Values estimated by a neural network (not calculations).

| formula | symmetry | method | result |
|---|---|---|---|
| ZnGePt₂O₆ | No. 2 | ML-r2SCAN | electronic permittivity 7.54 |
| PdLa₂S₅ | No. 14 | ML-r2SCAN | electronic permittivity by r2SCAN 9.4 |
| Cu₂Si₃O₇ | No. 36 | ML-r²SCAN+U and HSE06 | electronic permittivity 2.64 |
| Al₂GaScO₆ | No. 15 | ML-r2SCAN | electronic permittivity 3.46 |